- O-terminated diamond (100)–ZrCr2 interface: ML-r2SCAN with HSE06 band edges (remark: this method failed a lab check) n-type Schottky barrier height 3.18 eV
- stack with a mixed oxide of tantalum (50%) and strontium (50%) between amorphous SiO2 and amorphous HfO2 at a coverage of 10.9×10¹⁴ cations/cm²: ML-r2SCAN (remark: a learned potential made the glass; this method failed a lab check; the HfO2 is largely crystalline) ΔVth -0.656 V
- C4 Hf3 Rh10 Sc3 [P4/mbm], (111) surface: ML-r2SCAN electron work function 4.10 eV
- Ge6 Mg1 O15 Sr2 [P-62m]: ML-r2SCANh static dielectric constant ε0 11.4
- Sm3Er11 [Immm], (101) surface: ML-r2SCAN electron work function 3.26 eV
- TaMn3Al2V3Co [C2/m]: ML-r2SCAN plasma frequency ωp 2.47 eV
- In2 Ni1 O12 P2 Zn3 [P63mc]: ML-r2SCAN r2SCAN high-frequency relative permittivity 3.59
- Ni3 Ru1 Sc2 [R-3m], (01-15) surface: ML-r2SCAN γ_surf 2.09 J/m^2
- amorphous Sm0.9Hf0.1O1.55/Si interface: ML-r2SCAN with hybrid band edges (remark: a learned potential made the glass; this method failed a lab check; 4f levels left out) conduction-edge offset (barrier for electrons) 1.55 eV
- CsHf2N3 [I4/mmm], (101) surface: ML-r2SCAN γ_surf 1.19 J/m^2
- Cu4Hf3O8 [R-3m]: ML-HSE06 electronic contribution to the dielectric constant 4.41
- Pt3Ca on amorphous SiO2: ML-r2SCAN (remark: a learned potential made the glass; this method failed a lab check) effective workfunction Φ_eff 3.49 eV
- Al3 Ca5 P1 Pt1 [Imm2]: ML-HSE06 predicted band gap Eg 0.00 eV
- GdWB4 [Pbam], (100) surface: ML-r2SCAN VBM depth below vacuum 4.04 eV
- Sn24S76 glass: an ML model of a learned potential mass density ρm 3.04 g/cm3
- Ir1 S5 Sb1 Te1 V1 [Pmn21]: ML-HSE06 predicted band gap Eg 0.11 eV